According to ML-r2SCAN meta-GGA, rhombohedral F6TiTl [No. 148] has a static dielectric constant of 11.5.

At the ML-r2SCAN and r2SCAN+rVV10 level, triclinic In2Mg3Se6 [No. 2] shows a static dielectric constant of 9.3.

According to ML-r2SCAN and r2SCAN+rVV10, orthorhombic ordered W0.5Mo0.5N2 [No. 38] has a static dielectric constant of 18.1.

According to ML-r2SCANh, orthorhombic Ba3InSe4Si2Tl [No. 57] has a static dielectric constant of 17.4.